Crystal & Space group & System & Method & Remark & Result \\
\hline
Ag2BiScS4 & P2/m & for T = 300 K & ML-r2SCAN+rVV10 & - & isotopically pure lattice thermal conductivity 1.0 W/(m K) \\
Sr2SnZn3 & Fmmm & (111) surface plane & ML-r2SCAN & - & adsorption energy of H by r2SCAN -0.5 eV \\
amorphous B0.76Si0.16Y0.08O1.58 & - & - & ML-r2SCAN+rVV10 & a learned potential made the glass & density 2.3 g/cm³ \\
RaGa2SiS6 & P1 & - & ML-r2SCAN & - & static dielectric constant 12 \\
YAg(110)/SrMoO4(112) & - & - & ML-r2SCAN+rVV10 & this method failed a lab check & work of separation 1.6 J/m² \\
Ca2NiGe2O7 & P-421m & (101) surface plane & ML-r2SCAN & - & ionization energy 5.2 eV \\
MnNiSn & P63/mmc & - & ML-r2SCAN & - & bulk modulus 115 GPa \\
Y2Rh3In5 & Cmc21 & - & ML-r2SCAN & - & plasma frequency 3.2 eV \\
FeIn2Se3S & P63/mmc & - & ML-r2SCAN, from the Fermi surface & - & mean plasma frequency 0.7 eV \\
Cu solute in Rh at 500 K & - & - & ML-r2SCAN & - & free energy of segregation to grain boundaries -0.2 eV \\
CdBeSe2 & P-4m2 & - & ML-r2SCAN+rVV10 & - & shear modulus 27 GPa \\
Pnnm RuAs2(010) on I-4 ZnAl2Se4(100) & - & - & ML-r2SCAN+rVV10 with HSE06 band edges & - & valence offset (film less substrate) 0.7 eV \\
IrSi–6H-SiC(0001) interface & - & - & ML-r2SCAN & - & interface energy 1.6 J/m² \\
Tl4ScIn3S8 & Cc & neutral sulfur vacancy (V_S), under sulfur-rich conditions & ML-r2SCAN+rVV10 & - & formation energy 2.0 eV \\
BNi3Ge8 & Pm-3m & B and Ni on each other's sites, charge: 0 & ML-r2SCAN & - & energy to exchange two nearby atoms 1.8 eV \\
amorphous Zn14Sb7Te51Si28 & - & - & ML-r2SCAN+rVV10 & a learned potential made the glass & formation energy -0.1 eV/atom \\
aluminium antimonate (AlSbO4) & P21/c & (10-2) surface plane, from the bulk band edges & ML-r2SCAN & - & ionization energy 8.3 eV \\
RbSc2SbTe2 & P-3m1 & (10-12) surface plane & ML-r2SCAN & - & surface energy 0.4 J/m² \\
MnMg2TlBi2 & P21/m & - & ML-r2SCAN+rVV10 & - & formation energy -0.1 eV per atom \\
InAlMoO6 & Pbcn & - & ML-r2SCAN+rVV10 & - & shear modulus 89 GPa \\
La2N3H3 & C2/m & for T = 300 K & ML-r2SCAN & - & isotopically pure lattice thermal conductivity 4 W/(m K) \\
La7AlThTa7O32 & Fmm2 & - & ML-r2SCANh & - & formation energy -3.5 eV per atom \\
Y2ZnS4 & Pnma & zirconium dopant on an yttrium site (Zr_Y) & ML-DD-RSH-CAM & further charges may be stable & transition level above valence band (+1/0) 2.8 eV \\
CaPt4Al6 & P-6m2 & - & ML-r2SCAN & - & formation energy -1.1 eV per atom \\